At the ML-r²SCAN with HSE06 band edges level, an Al substitutional on Si (Al(Si)) in HfNa2Si2O7 (P-1, triclinic) (in the growth environment that most promotes this defect) (remark: further charges may be stable) shows an E_form (E_F at midgap) of 0.11 eV. At the ML-HSE06 level, Hg2Ga4NSiP8 (P-42m) shows an estimated band gap E_g of 0.00 eV. According to ML-r²SCAN, the Al4Rh5Mn (110) surface (P4/mmm, tetragonal) has an E_surf of 2.16 J m⁻². According to ML-r²SCAN, KRbPrNbO5 (P4/nmm) has a B_0 of 69 GPa. At the ML model of a dielectric-dependent hybrid + spin-orbit coupling level, the interface of AgTaxNb1−xO3 (x = 0.75) with BiGaO3, strained to PbZrO3 (001) (remark: this method failed a lab check) shows a CBO (second layer − the first layer) of 0.09 eV. At the ML-r²SCANh level, neodymium oxide (R-3c, rhombohedral) shows an electronic part of the relative permittivity (ε_el) of 3.91. According to ML-r²SCAN, Tl2SiTe3 (Pnma, orthorhombic) has an isotopically pure average lattice thermal conductivity at 300 K (r2SCAN, BTE) of 0.33 W/(m K). According to ML-HSE06, CaPd8Ge2 (Immm, orthorhombic) has an estimated band gap E_g of 0.00 eV. At the ML-r²SCAN level, the crystalline HfWN2–a-HfO2 interface, interfacial oxygen 2 nm⁻² (remark: a learned potential made the glass; this method failed a lab check) shows an effective work function of 4.05 eV. According to ML-r²SCAN, AgPt3Ge7 (P6222) has a plasma frequency of 3.48 eV. At the ML-r²SCAN level, CrSm2O6 (C2/c, monoclinic) shows an isotopically pure average lattice thermal conductivity at 300 K (r2SCAN, BTE) of 2.23 W/(m K). At the ML-r²SCAN+rVV10 level, the NbPaLaCs2S7 (110) surface (Amm2, orthorhombic) shows an electron work function of 3.66 eV.